Machine-learning estimates, not calculations

We ran ML-predicted DFT-HSE06 on S on O's site next to interstitial C in monoclinic HfO2 (P21/c) and found that its pairing energy (positive = bound) for S_O^{4+} + C_i^{4+} ⇌ (S_O-C_i)^{8+} is -2.36 eV.
We ran estimated DFT-HSE06 on interstitial beryllium paired with a titanium-for-gallium substitution in beta-Ga2O3 (C2/m, No. 12) (remark: shallow levels aren't counted) and found that its (2+/3+) triple donor level above the valence band is 2.74 eV.
We ran ML-predicted DFT-HSE06 on a nitrogen-for-oxygen substitution paired with a carbon-for-zirconium substitution in HfZrO4 (Pc, No. 7) (ordered alloy phase) (remark: shallow levels aren't counted) and found that its (5+/7+) transition level above the valence band is 0.8 eV.
We ran ML-predicted DFT-HSE06 on Ge on Ca's site next to N on F's site in CaF2 (Fm-3m) and found that its pairing energy (positive = bound) for Ge_Ca^{+} + N_F^{-} ⇌ (Ge_Ca-N_F)^{0} is 4.32 eV.
When interstitial Co next to interstitial H in 2H-WS2 (P63/mmc) is calculated with estimated DFT-HSE06, the pairing energy (positive = bound) for Co_i^{+} + H_i^{-} ⇌ (Co_i-H_i)^{0} is 1.2 eV.
When interstitial oxygen paired with substitutional palladium in diamond (C) is calculated with ML-predicted DFT-HSE06 (remark: shallow levels aren't counted), the (2-/-) double acceptor level below the conduction band is 0.87 eV.
We ran ML-DFT-HSE06 on a magnesium-for-aluminum substitution paired with a lithium-for-aluminum substitution in alpha-Al2O3 (R-3c, No. 167) (remark: shallow levels aren't counted) and found that its (+/2+) double donor level below the conduction band is 8.01 eV.
When a germanium-for-boron substitution paired with a carbon-for-nitrogen substitution in BN (F-43m, No. 216) is calculated with ML-predicted DFT-HSE06, the pairing energy (positive = bound) for C_N^{0} + Ge_B^{+} ⇌ (C_N-Ge_B)^{+} is 0.59 eV.
When interstitial nitrogen paired with a tungsten-for-indium substitution in InGaZnO4 (P2/m, No. 10) (ordered alloy phase) is calculated with ML-predicted DFT-HSE06, the pairing energy (positive = bound) for W_In^{3+} + N_i^{+} ⇌ (W_In-N_i)^{4+} is -0.6 eV.
We ran estimated DFT-HSE06 on interstitial hydrogen paired with a hafnium-for-gallium substitution in GaN (remark: shallow levels aren't counted) and found that its (0/2+) transition level below the conduction band is 1.1 eV.
When gallium interstitial migration in α-quartz SiO2 (P3221, No. 154) (q=+3) is calculated with ML-DFT-r2SCAN, the migration barrier is 0.27 eV.
We ran surrogate DFT-HSE06 on Pd migration by the vacancy mechanism in Si (Fd-3m) (diamond-cubic, on Si's site, paired with a vacancy of Si, charge -1) and found that its migration barrier is 1.26 eV.
When a gallium-on-arsenic antisite defect paired with a fluorine-for-arsenic substitution in GaAs is calculated with ML-predicted DFT-HSE06, the pairing energy (positive = bound) for Fermi level at the conduction band minimum is 0.48 eV.
We ran ML-predicted DFT-r2SCAN on manganese interstitial migration in 4H-SiC (P63mc, No. 186) (q=+3) and found that its migration barrier is 2.9 eV.
When a tellurium-for-nitrogen substitution paired with a silicon-for-aluminum substitution in AlN is calculated with ML-DFT-HSE06 (remark: shallow levels aren't counted), the (+/2+) double donor level above the valence band is 4.25 eV.
We ran surrogate DFT-HSE06 on a sulfur vacancy paired with a sodium-for-molybdenum substitution in molybdenite (MoS2) (P63/mmc, No. 194) and found that its pairing energy (positive = bound) for Na_Mo^{-} + V_S^{0} ⇌ (Na_Mo-V_S)^{-} is 1.54 eV.
We ran ML-predicted DFT-HSE06 on P on As's site next to S on As's site in CuAu-I ordered InGaAs2 (P-4m2) (an ordered alloy) and found that its pairing energy (positive = bound) for Fermi level at the conduction band minimum is 0 eV.
We ran ML-predicted DFT-r2SCAN on titanium interstitial migration in monoclinic ZrO2 (P21/c, No. 14) (q=+1) and found that its migration barrier is 2.59 eV.
We ran ML-predicted DFT-HSE06 on tantalum interstitial migration in rhombohedral LaAlO3 (R-3c, No. 167) (q=+3) and found that its migration barrier is 1.85 eV.
We ran ML-predicted DFT-HSE06 on a strontium-for-copper substitution paired with a lithium-for-copper substitution in cuprite (Cu2O) and found that its pairing energy (positive = bound) for Li_Cu^{0} + Sr_Cu^{+} ⇌ (Li_Cu-Sr_Cu)^{+} is 0.3 eV.
When vanadium migration by the interstitial mechanism in InP (F-43m) (zinc-blende, charge +2) is calculated with ML-estimated DFT-r2SCAN, the migration barrier is 1.4 eV.
We ran ML-DFT-r2SCAN on titanium interstitial migration in CdTe (q=+1) and found that its migration barrier is 1 eV.
We ran ML-DFT-HSE06 on interstitial nickel paired with a chlorine-for-oxygen substitution in ZnO (remark: shallow levels aren't counted) and found that its (+/2+) double donor level above the valence band is 1.7 eV.
When an oxygen vacancy paired with a molybdenum-for-titanium substitution in tetragonal SrTiO3 is calculated with ML-DFT-HSE06, the pairing energy (positive = bound) for Mo_Ti^{2+} + V_O^{2+} ⇌ (Mo_Ti-V_O)^{4+} is -0.11 eV.
When Si on W's site next to Ti on W's site in 2H-WSe2 (P63/mmc) is calculated with ML-predicted DFT-HSE06, the pairing energy (positive = bound) for neutral defects is 0.13 eV.
We ran ML-predicted DFT-HSE06 on P migration by the interstitial mechanism in In2O3 (Ia-3) (bixbyite, charge +3) and found that its migration barrier is 1.67 eV.
We ran ML-predicted DFT-HSE06 on interstitial sodium paired with a silver-for-tin substitution in rutile SnO2 and found that its pairing energy (positive = bound) for Ag_Sn^{3-} + Na_i^{+} ⇌ (Ag_Sn-Na_i)^{2-} is 1.82 eV.
We ran ML-DFT-HSE06 on a scandium-for-silicon substitution paired with a barium-for-hafnium substitution in zircon-type HfSiO4 (remark: shallow levels aren't counted) and found that its (0/+) donor level above the valence band is 0.41 eV.
When interstitial vanadium paired with interstitial carbon in zinc blende SiGe (F-43m, No. 216) (ordered alloy phase) is calculated with surrogate DFT-HSE06 (remark: shallow levels aren't counted), the (0/+) donor level above the valence band is 0.4 eV.
We ran ML-estimated DFT-HSE06 on a phosphorus-for-selenium substitution paired with a germanium-for-zinc substitution in ZnSe and found that its pairing energy (positive = bound) for Ge_Zn^{2+} + P_Se^{-} ⇌ (Ge_Zn-P_Se)^{+} is 1.4 eV.